Predictions of a model fitted to DFT for known or invented materials (not calculations):

Task: estimate the ML-r2SCAN meta-GGA result for amorphous Pd36B36Ta17P11 (remark: a learned potential made the glass).
Answer: ρ 10.0 g/cm^3

Task: estimate the ML-r2SCAN+rVV10 result for amorphous Te40Si27Ga26Sb7 (remark: a learned potential made the glass).
Answer: ρ 4.9 g/cm^3

Q: What does ML-r2SCAN+rVV10 give for amorphous Bi50Al29P21 oxide (remark: a learned potential made the glass)?
A: The ρ is 6.2 g/cm^3.

Q: What does ML-r2SCAN+rVV10 give for amorphous Ag50Te50 (remark: a learned potential made the glass)?
A: The ρ is 7.2 g/cm^3.